Estimated by a model fitted to DFT

| Formula | Symmetry | System | Method | Remark | Result |
|---|---|---|---|---|---|
| monoclinic ZrO2 | - | Si at a Zr site next to a Be atom at an interstitial site | estimated HSE06 | - | binding energy (positive if they attract) (Fermi level at the conduction band's bottom) 1.13 eV |
| wurtzite GaN | - | interstitial H as a nearest neighbour of Si on the N sublattice | estimated HSE06 | - | E_B (neutral) 3.12 eV |
| α-Al2O3 | R-3c | As on O's site next to W on Al's site | surrogate HSE06 | shallow levels aren't counted | thermodynamic +6/+5 level above the valence band 0.61 eV |
| HfO2 | Pca21 | one Ca atom in place of a host Hf atom with one Cr atom in an interstitial position as its nearest neighbour | surrogate HSE06 | - | energy lowering upon pairing, Ca_Hf(-2) + Cr_i(0) → Ca_Hf–Cr_i(-2) 0.36 eV |
| rutile GeO2 | - | single Se atom replacing O adjacent to C occupying one O site | ML-estimated HSE06 | shallow levels aren't counted | +2/0 level below the conduction band minimum 1.75 eV |
| 4H-SiC | - | substitutional phosphorus on the silicon sublattice paired with a carbon vacancy | surrogate HSE06 | shallow levels aren't counted | +2/+1 ionization level above the VBM 0.97 eV |
| Si-I | - | Pd occupying one Si site directly beside the Li interstitial | surrogate HSE06 | - | binding energy (attraction positive) for Pd_Si(-1) + Li_i(+1) + e⁻ → Pd_Si–Li_i(-1) 0.9 eV |
| In2O3 | - | Fe_int [+4], bixbyite | estimated r2SCAN | - | migration enthalpy 1.26 eV |